Estimated by a model fitted to DFT

ML-predicted HSE06 gives an In atom occupying a Mg site paired with a Be_i interstitial in MgO in Fm-3m (remark: shallow levels aren't counted) a transition level above valence band (+3/+1) of 4.66 eV. estimated HSE06 predicts that one Br atom in place of a host O atom next to a single Li interstitial in monoclinic HfO2 (remark: shallow levels aren't counted) has a E(+2/0) − E_VBM of 4.92 eV. ML-estimated HSE06 predicts that Ag on Si's site next to Te on Si's site in diamond cubic Si in Fd-3m (remark: shallow levels aren't counted) has a transition level above valence band (0/-1) of 0.91 eV. ML-HSE06 predicts that Cu at a Ge site next to Sr replacing a Ge atom in rutile GeO2 in P42/mnm (remark: shallow levels aren't counted) has a ε(+1/0) − E_V of 0.45 eV. ML-predicted HSE06 predicts that the nearest-neighbour pair of substitutional Zn on the C site and S substituting for Si in 4H-SiC in P63mc (remark: shallow levels aren't counted) has a location of ε(0/-1) above the valence band edge of 3 eV. surrogate HSE06 predicts that Al substituting for Hf next to substitutional Ca on the Zr sublattice in Hf0.5Zr0.5O2 in hafnia's polar orthorhombic form, with Hf and Zr in alternate (001) planes (remark: shallow levels aren't counted) has a E(-1/-3) − E_VBM of 1.74 eV. ML-predicted HSE06 predicts that Ge on Ga's site next to interstitial Cr in wurtzite GaN in P63mc (remark: shallow levels aren't counted) has a (+4/+3) level measured from the valence band maximum of 0.09 eV. ML-predicted HSE06 gives a complex of Ni on the Al site and Ti on the Al site in α-Al2O3 (remark: shallow levels aren't counted) a transition level above valence band (-2/-3) of 7.14 eV.